{"compound": "Y2MgN (yttrium magnesium nitride)", "space_group": "No. 63", "method": "ML-DFT (r2SCAN)", "cohesive energy [eV/atom]": 4.68}
{"compound": "Hg2Sb2O7", "space_group": "Fd-3m", "method": "ML-r²SCAN+rVV10", "cohesive energy [eV/atom]": 3.77}
{"compound": "BiScO4 (bismuth scandium oxide)", "space_group": "No. 29", "method": "ML-DFT (r2SCAN)", "cohesive energy [eV/atom]": 5.10}
{"compound": "Dy2CaC2 (dysprosium calcium carbide)", "space_group": "No. 166", "method": "ML-DFT (r2SCAN)", "cohesive energy [eV/atom]": 5.50}
{"compound": "TcGe (technetium germanide)", "space_group": "No. 62", "method": "ML-DFT (r2SCAN)", "cohesive energy [eV/atom]": 5.12}
{"compound": "Sc4ZrIr5 intermetallic", "space_group": "No. 123", "method": "ML-DFT (r2SCAN)", "cohesive energy [eV/atom]": 6.83}
{"compound": "BaTaAsSe6", "space_group": "No. 149", "method": "ML-DFT (r2SCAN)", "cohesive energy [eV/atom]": 3.91}
{"compound": "Ba2Sc3 intermetallic", "space_group": "No. 164", "method": "ML-DFT (r2SCAN)", "cohesive energy [eV/atom]": 3.09}
{"compound": "ordered OsIn0.5Al0.5", "space_group": "No. 225", "method": "ML-r²SCAN+rVV10", "cohesive energy [eV/atom]": 5.63}
{"compound": "Hf2Fe3CaSb", "space_group": "Pnma", "method": "ML-DFT (r2SCAN)", "cohesive energy [eV/atom]": 4.67}
{"compound": "La2SScTe4", "space_group": "P2/m", "method": "ML-r²SCAN+rVV10", "cohesive energy [eV/atom]": 4.88}
{"compound": "BaYZr5Sc5As10Ir4", "space_group": "No. 99", "method": "ML-DFT (r2SCAN)", "cohesive energy [eV/atom]": 5.56}
{"compound": "Zr3PtMn2Al3 intermetallic", "space_group": "No. 189", "method": "ML-DFT (r2SCAN)", "cohesive energy [eV/atom]": 5.06}
{"compound": "ScZrIn5", "space_group": "P4/mmm", "method": "ML-DFT (r2SCAN)", "cohesive energy [eV/atom]": 3.45}
{"compound": "ordered Ge0.5Si0.5N", "space_group": "No. 115", "method": "ML-DFT (r2SCAN)", "cohesive energy [eV/atom]": 5.08}
{"compound": "GaZn3 intermetallic", "space_group": "No. 136", "method": "ML-DFT (r2SCAN)", "cohesive energy [eV/atom]": 1.76}